Estimates, from a fitted model

ML-estimated enthalpy of formation [eV/atom]
UClO4 (I41/amd), -2.37
uranium oxide U₂O₃ (P3̄m1, No. 164), -3.38
thorium chromium oxide ThCr₂O₈, -2.32
Mg1 O11 Se3 U1, -1.76
actinium selenide Ac₂Se₃, -2.32
strontium plutonium oxide SrPuO₃, -3.45